Surrogate-model predictions

Y₄C₅(010)/Ti₂Se(100) junction | estimated r²SCAN+rVV10 | interface separation energy: 2.8 J m⁻²
Ni₅Ge₃(100)/SrMg₂Bi₂(101̄1) junction | estimated r²SCAN+rVV10 (remark: this method failed a lab check: work of separation) | interface separation energy: 1.5 J m⁻²
Ti₅Al₂C₃(0001)/Bi(0001) junction | estimated r²SCAN+rVV10 | interface separation energy: 1.8 J m⁻²
Im-3m Cr(110) on Fd-3m C(110) | estimated r²SCAN+rVV10 (remark: this method failed a lab check: work of separation) | interface separation energy: 6 J m⁻²
Ti₃SiC₂(0001)/AlNbO₄(001) junction | estimated r²SCAN+rVV10 (remark: this method failed a lab check: work of separation) | interface separation energy: 2.4 J m⁻²
Y₂BiO₂(103)/BaCu₄S₃(011) junction | estimated r²SCAN+rVV10 (remark: this method failed a lab check: work of separation) | interface separation energy: 1.3 J m⁻²
ScAs(100)/Bi(0001) junction | estimated r²SCAN+rVV10 | interface separation energy: 0.5 J m⁻²
YIr₂(111)/Sr₂Si(100) junction | estimated r²SCAN+rVV10 (remark: this method failed a lab check: work of separation) | interface separation energy: 2.9 J m⁻²
RbLaO₂(0001)/K₂O(110) junction | estimated r²SCAN+rVV10 | interface separation energy: 0.3 J m⁻²
MgAu(110)/W₂B(001) junction | estimated r²SCAN+rVV10 | interface separation energy: 3.3 J m⁻²
Na(111)/K₃P(101̄0) junction | estimated r²SCAN+rVV10 (remark: this method failed a lab check: work of separation) | interface separation energy: 0.4 J m⁻²
TiGa₃(112)/PbS(100) junction | estimated r²SCAN+rVV10 (remark: this method failed a lab check: work of separation) | interface separation energy: 1 J m⁻²
HfN(100)/RbCaF₃(100) junction | estimated r²SCAN+rVV10 (remark: this method failed a lab check: work of separation) | interface separation energy: 1.5 J m⁻²
corundum-structured In₂O₃(112̄0) with a Cu₃Au(111) overlayer | estimated r²SCAN+rVV10 (remark: this method failed a lab check: a work of adhesion's change between two substrates) | work of interfacial separation per unit area: 1.3 J m⁻²
P63/mmc Ti2GaN(0001) on Pm-3m LaB6(111) | estimated r²SCAN+rVV10 | interface separation energy: 4.1 J m⁻²
ZrB₂(0001)/MoO₃(100) junction | estimated r²SCAN+rVV10 (remark: this method failed a lab check: work of separation) | interface separation energy: 4.4 J m⁻²
Cr₂AlC(0001)/SiO₂(101) (P4₁2₁2) junction | estimated r²SCAN+rVV10 (remark: this method failed a lab check: work of separation) | interface separation energy: 2.8 J m⁻²
WO₃(1̄01) with a Mo(110) overlayer | estimated r²SCAN+rVV10 (remark: this method failed a lab check: a work of adhesion's change between two substrates) | work of interfacial separation per unit area: 1.4 J m⁻²
Ag(111)/FeSi₂(110) junction | estimated r²SCAN+rVV10 (remark: this method failed a lab check: work of separation) | interface separation energy: 2.3 J m⁻²
Ag(111)/Cs(110) junction | estimated r²SCAN+rVV10 | interface separation energy: 0.8 J m⁻²
NiS(112̄0)/NbGa₃(101) junction | estimated r²SCAN+rVV10 | interface separation energy: 1.7 J m⁻²
Li₂PdO₂(001)/Ca₂Ge(100) junction | estimated r²SCAN+rVV10 | interface separation energy: 1.2 J m⁻²
V₃Sb(110)/NbGe₂(101̄0) junction | estimated r²SCAN+rVV10 | interface separation energy: 5.1 J m⁻²
Fd-3m TiW(111) [bcc (111)] on Cmc21 Bi2SiO5(100) | estimated r²SCAN+rVV10 (remark: this method failed a lab check: work of separation) | interface separation energy: 4.9 J m⁻²
Fe₃C(010)/CuGaSe₂(101) junction | estimated r²SCAN+rVV10 (remark: this method failed a lab check: work of separation) | interface separation energy: 2.2 J m⁻²
ScGe(010)/ZrOS(110) junction | estimated r²SCAN+rVV10 (remark: this method failed a lab check: work of separation) | interface separation energy: 1.5 J m⁻²
HfC(100)/Si₂N₂O(010) junction | estimated r²SCAN+rVV10 (remark: this method failed a lab check: work of separation) | interface separation energy: 2.8 J m⁻²
Pm-3m Ba3SnO(100) on F-43m GaSb(100) | estimated r²SCAN+rVV10 (remark: this method failed a lab check: work of separation) | interface separation energy: 1.4 J m⁻²
Hf₅Al₃N(101̄0)/Nb₅Si₃(110) junction | estimated r²SCAN+rVV10 | interface separation energy: 3.7 J m⁻²
Ti₅Al₂C₃(0001)/Ba₂NF(0001) junction | estimated r²SCAN+rVV10 (remark: this method failed a lab check: work of separation) | interface separation energy: 1.5 J m⁻²
V(100)/Zr₂Ni(211) junction | estimated r²SCAN+rVV10 | interface separation energy: 4.2 J m⁻²
Pd(100)/KPrO₂(101̄4) junction | estimated r²SCAN+rVV10 (remark: this method failed a lab check: work of separation) | interface separation energy: 1.2 J m⁻²